Values estimated by a neural network for known or invented materials:

melt-quenched amorphous copper-silicon-oxygen (8 at.% Cu, 90 at.% Si and 2 at.% O, 2.171 g/cc)
functional: ML-r²SCAN+rVV10
remark: a learned potential made the glass
elastic modulus (E): 105 GPa

Ba<sub>4</sub>OBr<sub>6</sub> [P6<sub>3</sub>mc, No. 186], T/K = 300
functional: ML-r²SCAN+rVV10
κ<sub>L</sub> (isotopically pure): 0.7 W/m·K